These calculated values have been blurred a little, so none is exact.

We report the approximate r²SCAN acceptor level (−1/0) above E_v for the Ge vacancy in zinc-blende GeSi (long-range-ordered alloy) (remark: v_Ge(0) can rearrange into a lower defect; v_Ge(-1) can rearrange into a lower defect) as 0.49 eV.
With approximate HSE, the binding energy E_b for neutral defects (energy cost of separating the pair) for the Al–H complex (Al_Si–H_i) in beta-N4Si3 is about 4.30 eV.
The energy change on moving the impurity from the interior of GaAs to the interior of Al0.25Ga0.75As obtained with approximate HSE for the B-on-Al or B-on-Ga substitutional defect at the interface of Al0.25Ga0.75As on (001) GaAs (1.56×10¹⁴/cm²) is 0.00 eV.
The table lists the approximate HSE barrier to long-range migration in three dimensions for As migration by the interstitial mechanism in BN (F-43m, zinc-blende, charge -1) as about 7.13 eV.
Evaluating the upper bound on the 3D migration barrier for Mo interstitial migration in rutile GeO2 (P4_2/mnm, tetragonal, q=+5, unpaired electrons: 1) (remark: r2SCAN's barrier changed by +0.49 eV from the smaller supercell to the larger, so it may not be converged in the cell's size) with approximate r²SCAN gives about 2.76 eV.
Approximate r²SCAN predicts the metastable double donor level (+1/+2) above E_v for the O vacancy in tetragonal HfO4Si (I4_1/amd, tetragonal) to be 2.8 eV.
The predicted E(Si site, interior of Si) − E(main interface site) for Be_Ge or Be_Si at the Si0.5Ge0.5/Si(001) interface (1.69×10¹⁴/cm²) (remark: the alloy is an ordered stand-in), using approximate HSE, is 0.55 eV.
[approximate r2SCAN+rVV10 with HSE06 band edges] The valence band offset ΔE_v (positive if lower in the top layer) for PbFI/BiClTe bilayer (remark: this method failed a lab check: barrier for holes) is 1.44 eV.
Evaluating the E_m in the (0 0 1) plane for vacancy-assisted diffusion of substitutional Ni on Zn sites in OZn (q=-2, unpaired electrons: 2) with approximate r²SCAN gives 1.13 eV.
The approximate HSE functional places the metastable double donor level (+1/+2) below E_c for the Si–vacancy complex (Si_Al–V_O) in theta-Al2O3 at about 4.59 eV.
Next is Pt migration by the vacancy mechanism in Ir (Fm-3m, fcc, on Ir's site, paired with a vacancy of Ir), where approximate r²SCAN puts the energy of vacancy formation at about 1.8 eV.
Note on Li on Zn's site next to a vacancy of Zn in zinc-blende ZnSe (F-43m) (remark: Li_Zn–v_Zn can rearrange into a lower defect): lowest energy found relative to the nearest-neighbour configuration for defects 5.67 Å apart in charge state -3 with approximate r²SCAN is about -0.07 eV.
